# Surrogate-model predictions for known or invented materials (not calculations)

[ML-HSE06] Al2VAg4O2F11 (P-1): estimated smallest direct band-gap energy Eg,dir = 2.52 eV
[ML-HSE06] BeO₄Y₂ (#139): estimated smallest direct band-gap energy Eg,dir = 4.17 eV
[ML-r²SCAN] La₈O₁₂Pb₄S₃Se₆ (#8): estimated smallest direct band-gap energy Eg,dir = 1.55 eV
[ML-HSE06] LiSH·H₂O (#12): estimated smallest direct band-gap energy Eg,dir = 5.40 eV
[ML-HSE06] GeS₃TlY (#11): estimated smallest direct band-gap energy Eg,dir = 1.70 eV
[ML-r2SCAN+U] potassium barium phosphate (#63): estimated smallest direct band-gap energy Eg,dir = 5.69 eV
[ML-r²SCAN] magnesium cyanamide (#131): estimated smallest direct band-gap energy Eg,dir = 4.29 eV
[ML-HSE06] BrFIn (#6): estimated smallest direct band-gap energy Eg,dir = 3.17 eV
[ML-r2SCAN+U] Be₃CrLaMnO₈ (#2): estimated smallest direct band-gap energy Eg,dir = 1.79 eV
[ML-HSE06] CaSn3S4 (P3): estimated smallest direct band-gap energy Eg,dir = 1.33 eV
[ML-r²SCAN] CrH₅K₂ (#123): estimated smallest direct band-gap energy Eg,dir = 2.56 eV
[ML-HSE06] Br₅Cl₇Sr₆ (#38): estimated smallest direct band-gap energy Eg,dir = 6.13 eV
[ML-r2SCAN+rVV10] GeSe₄Si (#4): estimated smallest direct band-gap energy Eg,dir = 1.99 eV
[ML-r2SCAN+rVV10] sodium hexafluoroarsenate (#225): estimated smallest direct band-gap energy Eg,dir = 6.57 eV
[ML-r2SCAN+U] Ca₂Co₂O₈SrTi (#123): estimated smallest direct band-gap energy Eg,dir = 0.91 eV
[ML-r2SCAN+rVV10] niobium oxytribromide (#8): estimated smallest direct band-gap energy Eg,dir = 2.22 eV
[ML-HSE06] AgCl₆GeNa (#163): estimated smallest direct band-gap energy Eg,dir = 2.86 eV
[ML-HSE06] scandium tantalate (#13): estimated smallest direct band-gap energy Eg,dir = 6.00 eV
[ML-r2SCAN+rVV10] HBr (Cmc21): estimated smallest direct band-gap energy Eg,dir = 5.31 eV
[ML-r2SCAN+rVV10] Ge₂N₆Sr₅ (#38): estimated smallest direct band-gap energy Eg,dir = 1.78 eV
[ML-r²SCAN] BiHf₂K₄O₁₀Sb (#15): estimated smallest direct band-gap energy Eg,dir = 3.42 eV
[ML-HSE06+D3] CuAlP2S6 (P-31c): estimated smallest direct band-gap energy Eg,dir = 3.07 eV
[ML-r²SCAN] BaO₆SeW (#1): estimated smallest direct band-gap energy Eg,dir = 3.72 eV
[ML-r2SCAN+U] NpO₆Sr₂Y (#14): estimated smallest direct band-gap energy Eg,dir = 1.75 eV